Surrogate-model predictions

Within estimated r2SCAN+rVV10, a film of BaCl2(001) on GaAs(111)A is found to have a work of separation of 0.5 J m⁻².
Within estimated r2SCAN+rVV10, a film of NbRu(101) on BaCu2Se2(001) (remark: this method failed a lab check: work of separation) is found to have a work of separation of 2.7 J m⁻².
Within estimated r2SCAN+rVV10, P4/mbm Hf3Si2(111) on P63/mmc Ti2AlC(0001) is found to have a work of separation of 3.8 J m⁻².
Within estimated r2SCAN+rVV10, a film of TaS2(0001) on MgAl2O4(110) (remark: this method failed a lab check: work of separation) is found to have a work of separation of 0.4 J m⁻².
a film of CuTe(001) on Co2B(110) was studied in estimated r2SCAN+rVV10, where its work of separation equals 1.9 J m⁻².
Within estimated r2SCAN+rVV10, Cmcm Y3Ge4(001) on Fm-3m Ag(111) is found to have a work of separation of 1.7 J m⁻².
Within estimated r2SCAN+rVV10, a film of TaAs(103) on DyCl3(010) (remark: this method failed a lab check: work of separation) is found to have a work of separation of 0.2 J m⁻².
Within estimated r2SCAN+rVV10, a film of monoclinic MoTe2(001) on Cu(100) is found to have a work of separation of 1.2 J m⁻².
Within estimated r2SCAN+rVV10, P63/mmc Ti3Al(0001) on R-3m Ba3V2O8(0001) (remark: this method failed a lab check: work of separation) is found to have a work of separation of 1.1 J m⁻².
Cmcm Nb2B3(010) on R-3m PtCoO2(11-20) was studied in estimated r2SCAN+rVV10, where its work of separation equals 4.4 J m⁻².
a film of Ni3N(0001) on HfB2(10-11) was studied in estimated r2SCAN+rVV10, where its work of separation equals 4.6 J m⁻².
Within estimated r2SCAN+rVV10, a film of ZrC(100) on MgAl2C2(10-11) (remark: this method failed a lab check: work of separation) is found to have a work of separation of 2.3 J m⁻².